Surrogate-model predictions for materials that may not exist (not simulated directly):

With ML-r²SCAN, we obtain for a neutral Mg vacancy defect in Pd$_{3}$Mg$_{2}$La$_{3}$ (P6$_{3}$/mcm, no. 193) (Mg-rich conditions) a defect formation energy of 1.4 eV.

With ML-HSE06+D3, we obtain for a neutral Te vacancy in LuGaTe3 (Cmc21) (Te-rich) a defect formation energy of 2.3 eV.

Calculations on a neutral P vacancy defect in RhLa$_{4}$PS$_{2}$ (P2/m, no. 10) (P-rich conditions) with ML-r²SCAN yield a defect formation energy of 4.1 eV.

With ML-r²SCAN, we obtain for a neutral S vacancy defect in BeCd$_{3}$S$_{4}$ (I-42m, no. 121) (S-rich conditions) a defect formation energy of 2.8 eV.

Calculations on a neutral O vacancy defect in RhScCa$_{3}$O$_{6}$ (R-3c, no. 167) (O-rich conditions) with ML-r²SCAN yield a defect formation energy of 4.4 eV.

Calculations on a neutral O vacancy defect in W$_{3}$Sr$_{2}$O$_{10}$ (P1, no. 1) (O-rich conditions) with ML-r2SCAN+U yield a defect formation energy of 4.8 eV.

With ML-r²SCAN, we obtain for a neutral As vacancy in Sc17Ir6AsO36 (P1) (As-rich) a defect formation energy of 2.4 eV.

Calculations on a neutral Rh vacancy defect in Rh$_{10}$FeB$_{3}$ (Fm-3m, no. 225) (Rh-rich conditions) with ML-r²SCAN yield a defect formation energy of 1.5 eV.